Within ML-r2SCAN, LaMg$_{11}$Pt [No. 12] is found to have a ρλ figure of merit along the worst transport axis of 21.5 ×10⁻¹⁶ Ω m².
Within ML-r2SCAN, Mo3VZn2 [P4/mmm] is found to have an interband part of Im ε(ω) at a photon energy of 0.75 eV of 46.6.
NiPt$_3$ScTb$_4$Zn$_3$ [No. 166] was studied in ML-r2SCAN, where its interband part of Im ε(ω) at a photon energy of 3 eV equals 9.7.
Within ML-r2SCAN, Co$_2$Cu$_2$NaS$_3$ [No. 99] is found to have a DOS at the Fermi level of 0.268 per eV per atom.